a-Gd2Zn2O5 on top of gallium nitride by ML-r2SCAN with hybrid band edges (remark: a learned potential made the glass; this method failed a lab check) → CBO (Gd2Zn2O5 relative to GaN) 0.37 eV
BiGaO3(010) contacted by magnesium(0001) by ML-r2SCAN+rVV10 with HSE06 band edges (remark: this method failed a lab check) → electron Schottky barrier 0.57 eV
triclinic C2H6SI2 (P-1) by ML-r2SCAN+rVV10 → modulus of rigidity 4.23 GPa
BaTi4O9 (Pmmn), Al on Ti's site by ML-DD-RSH-CAM (remark: further charges may be stable) → (0/1-) thermodynamic transition level above the valence band edge 1.94 eV